ML-DFT (r2SCAN) predicts that YAuSi3 [I4mm] has a formation energy with SOC of -0.40 eV/atom.
ML-DFT (r2SCAN) predicts that Sr₄MgTi₂Si₄Ru₁₁ [#107] has a formation energy with SOC of -0.40 eV/atom.
ML-DFT (r2SCAN) gives Li₅Ta₆Nb₅Al₃Cu [#123] a formation energy with SOC of -0.07 eV/atom.
ML-r2SCAN+rVV10 gives Sr₅Sn₂Sb₆ [#55] a formation energy with SOC of -0.95 eV/atom.
ML-DFT (r2SCAN) gives Pd₂RhSb [#59] a formation energy with SOC of -0.30 eV/atom.
ML-DFT (r2SCAN) predicts that Hf₁₁NbZn₇Cu₃ [#146] has a formation energy with SOC of -0.15 eV/atom.
ML-r2SCAN+U gives Rb₃NiW₂O₉ [#164] a formation energy with SOC of -2.09 eV/atom.
ML-r2SCAN+rVV10 gives In₂ZnO₄ [#12] a formation energy with SOC of -1.71 eV/atom.
ML-DFT (r2SCAN) gives Sr₂La₅Ta₄AuN₁₃ [#115] a formation energy with SOC of -1.41 eV/atom.
ML-DFT (r2SCAN) gives Ca2Pt4Ta3Sn [P-4m2] a formation energy with SOC of -0.66 eV/atom.
ML-r2SCAN+rVV10 predicts that Ga2BiTe4 [P4/nnc] has a formation energy with SOC of -0.29 eV/atom.
ML-DFT (r2SCAN) gives Ca₃Ge₄Sn [#63] a formation energy with SOC of -0.55 eV/atom.
ML-r2SCAN+rVV10 gives C₅H₁₀N₂O₇P₂ [#2] a formation energy with SOC of -0.92 eV/atom.
ML-r2SCAN+rVV10 gives Zn2Cd3Sb5C5S20 [Pm] a formation energy with SOC of -0.25 eV/atom.
ML-DFT (r2SCAN) predicts that SrRu4Si4 [I4/m] has a formation energy with SOC of -0.61 eV/atom.
ML-DFT (r2SCAN) predicts that Na₂MgPb [#63] has a formation energy with SOC of -0.23 eV/atom.